Surrogate-model predictions for known or invented materials (not first-principles results)

interface of La0.5Bi0.5Al0.5Lu0.5O3 with PbTiO3 on a (001) SrTiO3 substrate by an ML model of a dielectric-dependent hybrid+SOC (remark: this method failed a lab check) -> hole barrier from the first layer into the second -0.36 eV
K3HoCuSn5Au (Fm-3m) by ML-r2SCAN -> bulk modulus 36.9 GPa
Ca2ZnSi3 (Fmmm), (011) surface plane by ML-r2SCAN -> work function 3.37 eV
Ta4Pd3Pt (Pmma) by ML-PBEsol+SOC -> resistivity at 300 K 21.8 μΩ cm
Ca2VSb2AsO12 (P-1) by ML-r2SCAN+rVV10 (remark: without LO-TO splitting) -> top optical phonon 823 cm⁻¹
MgAuAl2 (Cmcm) by ML-r2SCAN -> energy of formation -0.41 eV per atom
Ca4Al12Cu3O13 (P21/c), (001) surface plane by ML-r2SCAN+rVV10 -> work function 3.70 eV
InP/Zn0.9375Cd0.0625Te on In0.75Al0.25As(001) by ML-HSE06+SOC (remark: this method failed a lab check) -> hole barrier from the first layer into the second -0.39 eV